* LaPt$_2$ (110) contact on Cu$_2$ZnGeTe$_4$ (001): ML-r²SCAN+rVV10 with HSE06 band edges (remark: this method failed a lab check) Schottky barrier to the conduction band 0.06 eV
* amorphous Hf66Te21Y13 oxide: ML-r²SCAN+rVV10 (remark: a learned potential made the glass) ΔE$_{form}$ -3.19 eV atom⁻¹
* NaSb$_{0.75}$Ta$_{0.25}$O$_3$–NaSbO$_3$ heterointerface grown on SrTiO$_3$(001): an ML model of a dielectric-dependent hybrid + SOC (remark: this method failed a lab check) band offset CBM(second layer) − CBM(first layer) -1.17 eV
* MgGe6Te7 [R3m]: ML-r²SCAN+rVV10 K$_0$ 37.4 GPa